Within ML-r²SCAN, CdCu2Se4Si (No. 31) is found to have an abs(dh) of 0.6 pC/N. Within ML-r2SCAN and HSE06, CuFHgO4P (No. 19) is found to have an abs(dh) of 0.2 pC/N. BeS2Zn (No. 122) was studied in ML-r²SCAN, where its abs(dh) equals 0.0 pC/N. GaSnWO6 (P42nm) was studied in ML-r2SCAN+U and HSE06, where its abs(dh) equals 0.3 pC/N. STe2Zn3 (No. 156) was studied in ML-r2SCAN+rVV10 and r2SCAN, where its abs(dh) equals 0.7 pC/N. GaS3V (No. 9) was studied in ML-r2SCAN and HSE06, where its abs(dh) equals 4.7 pC/N. FeInO5Ti (No. 36) was studied in ML-r2SCAN+U and HSE06, where its abs(dh) equals 1.6 pC/N. AlMnS7Sc3 (No. 173) was studied in ML-r2SCAN and HSE06, where its abs(dh) equals 6.2 pC/N.